Estimates, from a fitted model

# ML-estimated thermal conductivity [W/mK]; ML-estimated Young's modulus [GPa]; ML-estimated polycrystalline shear modulus [GPa]
zinc lanthanum molybdenum oxide ZnLaMoO (space group P4/nmm) is 8.7 122 46
CoZr4Se8 is 1.19 88 35
zirconium nickel antimonide Zr4NiSb2 is 8.9 161 61
SrMg2Si2 is 5.8 97 43
Ca5In2P6 is 2.12 83 34
AgBO2 (silver metaborate) is 2.89 48.3 19
V0.38Ti0.62Se2 (space group P-3m1) is 2.17 49.3 20
rubidium yttrium fluoride RbYF4 is 2.52 58 23
Tb-Ni-In compound TbNiIn is 12.8 92 35
SmCuIn2 is 23.1 97 38
NdSb1.2Te0.8 is 12.2 85 33
vanadium sodium sulfide V4Na3S8 (space group Cm) is 2.11 76 30
Pt-Sn compound PtSn5 is 20.9 86 31
zirconium titanium cobalt antimonide Zr0.87Ti0.13CoSb is 11.4 199 80
BaIn2SiSe6 is 0.54 45.1 17
ZnSnAs1.66P0.34 is 2.50 85 33